Machine-learning estimates, not calculations

tetragonal SrTiO3, V_Ti-C_i complex by ML-predicted HSE06 → pair binding energy at total charge -2 2.37 eV
wurtzite AlN, zinc atom occupying an aluminum site beside sodium substituting for aluminum by ML-HSE06 → binding energy with the Fermi level at the conduction band's bottom -1.09 eV
4H-SiC, empty Si lattice site as a nearest neighbour of Sn occupying one C site by estimated HSE06 → binding energy of the complex formed via Sn_C(0) + v_Si(-2) → Sn_C–v_Si(-2) 4.16 eV
crystalline InGaZnO4, with Ga and Zn ordered in rows, first-neighbour pair formed by the Ga_Zn substitutional defect and a single Na atom replacing Ga by ML-HSE06 → binding energy in the neutral charge state 2.76 eV
Sc2O3 (Ia-3), interstitial Mn diffusion, bixbyite, charge +2 by ML-predicted HSE06 → hopping barrier for long-range diffusion 1.16 eV
cubic carbon (C) (No. 227), vanadium interstitial neighboring the hydrogen interstitial by estimated HSE06 (remark: shallow levels aren't counted) → (1+/0) level relative to the valence band maximum 3.22 eV
zinc-blende GaAs (F-43m), nearest-neighbour pair of Li at an interstitial site and W substituting for Ga by estimated HSE06 → binding energy (positive if they attract) (Fermi level at mid-gap) -0.14 eV
Y3Al5O12, 0 state of interstitial Ta atoms, garnet by estimated r2SCAN → migration energy 0.83 eV
zinc-blende GaP, single P interstitial immediately neighbouring a single Ga vacancy by estimated HSE06 → fixed-charge binding energy for v_Ga(-1) + P_i(+1) → v_Ga–P_i(0) 3 eV
GaSb (F-43m), La migration by the interstitial mechanism, zinc-blende, charge +1 by surrogate r2SCAN → migration enthalpy 1.39 eV
ZnTe (F-43m), K_i defect in the first coordination shell of Hf at a site normally held by Zn by estimated HSE06 (remark: shallow levels aren't counted) → E(+3/+1) − E_VBM 1.08 eV
α-quartz SiO2, Se at an O site beside a C_O substitution by ML-estimated HSE06 → binding energy with the Fermi level at the conduction band's bottom 1.22 eV